# ML estimates for known or invented materials

ML-hybrid DFT (HSE06) run on tetragonal NiLuK2OF5 (#107) finished: predicted band gap with spin-orbit coupling = 4.88 eV
ML-DFT (r2SCAN) run on orthorhombic Au2GeO3 (#19) finished: predicted band gap with spin-orbit coupling = 0.54 eV
ML-hybrid DFT (HSE06) run on triclinic VTaLi2Te2S12 (#2) finished: predicted band gap with spin-orbit coupling = 1.37 eV
ML-hybrid DFT (HSE06) run on orthorhombic HfCuRbTeSe2 (#63) finished: predicted band gap with spin-orbit coupling = 0.51 eV